Predictions of a model fitted to DFT for known or invented materials (not calculations).

ML-DFT-r2SCAN run on amorphous Al2O3 with a PbW metal gate (remark: a learned potential made the glass) finished: unrelaxed interfacial separation energy per unit area = 0.28 J m⁻²
ML-DFT-r2SCAN run on amorphous ZrO2 with a SrMo metal gate (remark: a learned potential made the glass) finished: unrelaxed interfacial separation energy per unit area = 2.86 J m⁻²